## ordered W8.5Mo1.5S19 in Imm2, neutral Mo vacancy, Mo-rich
ML-r2SCAN+rVV10 results
formation energy: 5.68 eV

## AgSn on top of amorphous SiO2
ML-r2SCAN results
remark: a learned potential made the glass; this method failed a lab check
effective work function: 4.16 eV

## BiH14C10N3O8 in P3m1
ML-r2SCAN+U results
bulk modulus: 24.1 GPa

## MgZrO3 in Pnma, (100) facet
an ML model of the study of adsorption in HSE06+D4 (starting from r2SCAN's structures) results
adsorption energy of H by HSE06+D4: 0.98 eV

## PrInO3 in Pnma, interstitial H
an ML model of the study of a defect (r2SCAN, against HSE06's band edges) results
remark: further charges may be stable
defect's formation energy in mid-gap, under the growth that favours it: 0.60 eV

## LaGa2P3 in P3m1, (11-22) facet
ML-r2SCAN results
ionization energy: 4.37 eV

## TiSn3 in R-3m, (0001) surface
ML-PBEsol results
surface energy: 0.59 J/m²

## Ga0.3125Al0.6875N/In0.125Al0.125Ga0.75N grown on GaN(0001)
ML-HSE06 with spin–orbit coupling results
remark: this method failed a lab check
hole barrier from the first layer into the second: -0.47 eV

## LaAgAs2S6 (2L)
ML-r2SCAN+rVV10 results
remark: this method failed a lab check
work of separation: 0.296 J/m²

## β-Al1.25Ga0.75O3/β-Al1.5In0.25Ga0.25O3 on β-Al0.5Ga1.5O3(010)
an ML model of a dielectric-dependent hybrid with spin–orbit coupling results
remark: this method failed a lab check
hole barrier from the first layer into the second: 0.13 eV

## amorphous Ge84Co16 oxide
ML-r2SCAN results
remark: a learned potential made the glass
static dielectric constant: 6.30

## single-layer WS2 supported on Ti3C2Cl2
ML-r2SCAN+rVV10 results
unrelaxed work of separation: 0.29 J/m²

## CaSrBiZnO6 in F-43m
ML-r2SCAN results
bulk modulus: 126 GPa

## Se4TiN4 in I4/m, (001) facet
ML-RPBE results
adsorption energy of OH by RPBE: 0.73 eV

## Hf3Ru on top of amorphous HfSiO4
ML-r2SCAN results
remark: a learned potential made the glass; this method failed a lab check
effective work function: 3.92 eV

## amorphous Si51P49 oxide
ML-r2SCAN+rVV10 results
remark: a learned potential made the glass
density: 2.40 g/cm³

## W2B on Si(111)
ML-r2SCAN with HSE06 band edges results
remark: this method failed a lab check
electron barrier: 0.52 eV

## RbNaMnCl4 in P2_1/m
ML-HSE06 results
predicted band gap: 5.40 eV

## amorphous Hf67La19Zr14 oxynitride with 50% N
ML-r2SCAN+rVV10 results
remark: a learned potential made the glass
Young's modulus: 136 GPa

## Sr2Mg4Ni3N6 in P-1
ML-HSE06 results
electronic permittivity: 6.32

## amorphous Ca51Se49 oxide
ML-r2SCAN with HSE06's shift results
remark: a learned potential made the glass; this method failed a lab check
predicted Tauc gap: 4.77 eV

## β′-NbRu(110)/rhombohedral RbHoS2(0001) stack
ML-r2SCAN+rVV10 with HSE06 band edges results
remark: this method failed a lab check; 4f levels left out
electron barrier: 2.91 eV

## Cu2Ta4O11 in Ama2, (131) surface
ML-r2SCAN results
ionization energy: 6.00 eV

## SrC2 in R-3m
ML-r2SCAN results
electron effective mass: 0.49 electron masses